# Learned estimates of DFT results for known or invented materials (not first-principles results)

With ML-r2SCAN+rVV10 with HSE06 band edges, we obtain for the ML SnSe/RuAl(110) interface (remark: this method failed a lab check) a φBn of 0.7 eV.

With ML-HSE06, we obtain for V3AgCuAuTe6 [P1] an enthalpy of formation of -0.4 eV/atom.

Calculations on orthorhombic Ag5SbSe4 [Cmc21] with ML-HSE06 yield an electronic dielectric constant of 9.

Calculations on K3NbS4 [P-43m] with ML-r2SCAN+rVV10 yield a shear elastic modulus of 7 GPa.

With ML-HSE06, we obtain for O vacancy in CaO [Fm-3m] (remark: further charges may be stable) a (+/0) charge transition level above the VBM of 3.9 eV.

Calculations on monoclinic Bi2O5 [C2/c] with ML-r2SCAN yield a shear elastic modulus of 49 GPa.

Calculations on Zr-P-Sn amorphous alloy (19 at.% P and 14 at.% Sn, balance Zr) with ML-r2SCAN (remark: a learned potential made the glass) yield an energy of formation of -0.7 eV/atom.

With ML-r2SCAN+rVV10, we obtain for amorphous aluminum calcium silicon oxide (Ca/(Al+Ca+Si) = 0.2, Si/(Al+Ca+Si) = 0.11) (remark: a learned potential made the glass) an E of 110 GPa.

With ML-r2SCAN, we obtain for V_Ni (q = 0) in orthorhombic Ga4NiScGe2 [Imm2] (Ni-rich) an E_form of 1.5 eV.

Calculations on the (201) surface of Nb2VC2 [C2/m] with ML-r2SCAN yield a vacuum work function of 3.6 eV.

Calculations on a D03 LaMg3(110) contact on cubic ZnGa2O4(100) with ML-r2SCAN+rVV10 with HSE06 band edges (remark: this method failed a lab check) yield a φBn of 0.3 eV.

Calculations on orthorhombic MgHBO2 [Amm2] with ML-r2SCAN+rVV10 yield an electron effective mass m* of 0.8 mₑ.

Calculations on RuAl(110) on a B2O3(01−11) (trigonal boria type) substrate with ML-r2SCAN+rVV10 with HSE06 band edges yield a φBn of 3.3 eV.

With ML-r2SCAN, we obtain for orthorhombic TaAlLaSrO5N [Imm2] a K0 of 190 GPa.

Calculations on the rhombohedral SnSb2Te4(0001)/cubic Ge(100) heterojunction with ML-r2SCAN+rVV10 with HSE06 band edges yield a valence-band offset (film minus the substrate) of -0.2 eV.

With an ML model of a learned potential, we obtain for amorphous aluminum yttrium silicon oxide (Y/(Al+Y+Si) = 0.31, Si/(Al+Y+Si) = 0.26) a ρ of 3.5 g/cc.

With ML-r2SCAN, we obtain for Y2MnAg [P4/mmm] a plasma frequency ωp of 4.2 eV.

With ML-r2SCAN+rVV10, we obtain for orthorhombic Al8Sb3As3P2 [Imm2] a shear elastic modulus of 40 GPa.

Calculations on O-terminated diamond(111) with a VN overlayer with ML-r2SCAN yield an interface energy E_int of -5.0 J/m2.

With ML-r2SCAN, we obtain for Ca2(PO4)Cl [Pbcm] an electronic dielectric constant of 2.9.

With ML-r2SCAN+rVV10, we obtain for amorphous Mg87Ge13 oxide (remark: a learned potential made the glass) an energy of formation of -2.7 eV/atom.

Calculations on In_Ge in tetragonal GeSi3 [P-4m2] (in the growth that favours it most) with ML-r2SCAN with HSE06 band edges (remark: further charges may be stable) yield a defect formation energy with EF halfway between the VBM and CBM of 1.3 eV.

Calculations on orthorhombic NbBiSrBaO6 [P222] with ML-HSE06 yield an electronic dielectric constant of 4.8.

With ML-r2SCAN+rVV10, we obtain for monoclinic LuNbO4(010) grown on monoclinic Ta2O5(100) (remark: this method failed a lab check) a W_sep of 2.1 J/m2.